Rough figures, taken from calculations and perturbed at random

According to approximate HSE06, the first-neighbour pair formed by a single Y atom replacing Hf and the C-on-O substitution in monoclinic HfO2 in P21/c has a +2/0 ionization level above the VBM of 3.09 eV.